Surrogate-model predictions

Compound & Space group & Case & Theory & Remark & Result \\
\hline
4H-carborundum & #186 & scandium-oxygen pair ($\mathrm{Sc_{Si}}$–$\mathrm{O_{i}}$) & ML-estimated HSE06 & shallow levels aren't counted & trap level E$_{t}$ − E$_{v}$ (1-/3-) 2.93 eV \\
β-Si3N4 & P63/m & Hf on Si's site next to Na on Si's site & estimated HSE06 & shallow levels aren't counted & trap level E$_{t}$ − E$_{v}$ (2-/3-) 2.59 eV \\
wurtzite gallium mononitride & - & iron-gallium pair ($\mathrm{Fe_{Ga}}$–$\mathrm{Ga_{i}}$) & estimated HSE06 & shallow levels aren't counted & trap level E$_{t}$ − E$_{v}$ (3+/2+) 0.6 eV \\
monoclinic hafnium dioxide & #14 & cadmium-niobium pair ($\mathrm{Cd_{Hf}}$–$\mathrm{Nb_{Hf}}$) & estimated HSE06 & shallow levels aren't counted & trap level E$_{t}$ − E$_{v}$ (1-/2-) 4.27 eV \\
wurtzite aluminium nitride & - & scandium-zirconium pair ($\mathrm{Sc_{Al}}$–$\mathrm{Zr_{Al}}$) & ML-predicted HSE06 & shallow levels aren't counted & trap level E$_{t}$ − E$_{v}$ (1+/0) 4.26 eV \\
zinc-blende gallium(III) antimonide & - & chlorine-silicon pair ($\mathrm{Cl_{Sb}}$–$\mathrm{Si_{Ga}}$) & ML-predicted HSE06 & shallow levels aren't counted & trap level E$_{t}$ − E$_{v}$ (1+/1-) 0.6 eV \\
C (carbon) & #227 & chlorine-germanium pair ($\mathrm{Cl_{C}}$–$\mathrm{Ge_{C}}$) & estimated HSE06 & shallow levels aren't counted & trap level E$_{t}$ − E$_{v}$ (2+/1+) 2.04 eV \\
sinoite (disilicon dinitride oxide) & - & rhenium-yttrium pair ($\mathrm{Re_{Si}}$–$\mathrm{Y_{Si}}$) & surrogate HSE06 & shallow levels aren't counted & trap level E$_{t}$ − E$_{v}$ (0/1-) 3.78 eV \\
cubic boron monoarsenide & - & arsenic-fluorine pair ($\mathrm{As_{B}}$–$\mathrm{F_{i}}$) & ML-estimated HSE06 & shallow levels aren't counted & trap level E$_{t}$ − E$_{v}$ (1+/0) 1.36 eV \\
tetragonal SrTiO3 & I4/mcm & Mn on Ti's site next to O on Sr's site & ML-estimated HSE06 & shallow levels aren't counted & trap level E$_{t}$ − E$_{v}$ (2-/3-) 2.56 eV \\
cubic gallium monoarsenide & - & rhenium-nickel pair ($\mathrm{Re_{Ga}}$–$\mathrm{Ni_{i}}$) & surrogate HSE06 & shallow levels aren't counted & trap level E$_{t}$ − E$_{v}$ (0/1-) 1.18 eV \\
2H-tungsten(IV) sulfide & - & magnesium-titanium pair ($\mathrm{Mg_{W}}$–$\mathrm{Ti_{W}}$) & ML-predicted HSE06 & shallow levels aren't counted & trap level E$_{t}$ − E$_{v}$ (1-/2-) 0.79 eV \\
α-Al2O3 & R-3c & Cl on O's site next to interstitial Li & ML-HSE06 & shallow levels aren't counted & trap level E$_{t}$ − E$_{v}$ (2+/0) 6.92 eV \\
zinc-blende aluminium arsenide & - & tin-vacancy pair ($\mathrm{Sn_{Al}}$–$\mathrm{V_{Al}}$) & estimated HSE06 & shallow levels aren't counted & trap level E$_{t}$ − E$_{v}$ (1+/0) 0.35 eV \\
wurtzite beryllium monoxide & - & boron-scandium pair ($\mathrm{B_{Be}}$–$\mathrm{Sc_{Be}}$) & surrogate HSE06 & shallow levels aren't counted & trap level E$_{t}$ − E$_{v}$ (3-/4-) 9.09 eV \\
diamond cubic elemental silicon & - & copper-copper pair ($\mathrm{Cu_{i}}$–$\mathrm{Cu_{i}}$) & ML-estimated HSE06 & shallow levels aren't counted & trap level E$_{t}$ − E$_{v}$ (1+/0) 0.67 eV \\